# Values estimated by a neural network

Calculations on scandium vacancy migration in PtScSi₃ in P2/m, #10 (path: the easiest) with ML-r2SCAN on a learned potential's paths yield a diffusion energy barrier of 2.48 eV. With ML-HSE06 on a learned potential's paths, we obtain for interstitial nickel (Niᵢ) diffusion in NiMg₄O₅ in C2/c, #15 (ion charge: 2, path: the easiest) a diffusion energy barrier of 1.17 eV. With ML-r2SCAN on a learned potential's paths, we obtain for interstitial thallium (Tlᵢ) diffusion in Ga₃TlP₄ in P4̄3m, #215 (ion charge: 3, path: the easiest) a diffusion energy barrier of 0.60 eV. With ML-r2SCAN on a learned potential's paths, we obtain for scandium vacancy migration in ScGeAsO₆ in P312, #149 (ion charge: 3, path: the easiest) a diffusion energy barrier of 2.87 eV. With ML-HSE06 on a learned potential's paths, we obtain for gallium vacancy migration in Ga₃InMg₂O₈ in R3̄m, #166 (ion charge: 2, path: the easiest) a diffusion energy barrier of 1.38 eV. Calculations on oxygen vacancy migration in HfCa₂O₄ in Pbam, #55 (ion charge: -2, path: the easiest) with ML-r2SCAN on a learned potential's paths yield a diffusion energy barrier of 0.86 eV. With ML-r2SCAN on a learned potential's paths, we obtain for interstitial zinc (Znᵢ) diffusion in AlTlZnO₄ in R3m, #160 (ion charge: 2, path: the easiest) a diffusion energy barrier of 0.53 eV. Calculations on Mn migration by the interstitial mechanism in MnSnO3 in P21/c (charge: 2, path: the easiest) with ML-HSE06 on a learned potential's paths yield a diffusion energy barrier of 1.36 eV. With ML-r2SCAN+rVV10 on a learned potential's paths, we obtain for interstitial copper (Cuᵢ) diffusion in umangite (Cu₃Se₂) (path: the easiest) a diffusion energy barrier of 0.08 eV. Calculations on interstitial manganese (Mnᵢ) diffusion in Mn₂K₄O₇ in C2/m, #12 (ion charge: 2, path: the easiest) with ML-r2SCAN+U on a learned potential's paths yield a diffusion energy barrier of 1.03 eV. With ML-r2SCAN on a learned potential's paths, we obtain for iridium vacancy migration in Ir₇Sn in Fm3̄m, #225 (path: the easiest) a diffusion energy barrier of 2.54 eV. Calculations on sulfur vacancy migration in Ta₂S in P4/nmm, #129 (path: the easiest) with ML-r2SCAN+rVV10 on a learned potential's paths yield a diffusion energy barrier of 1.98 eV.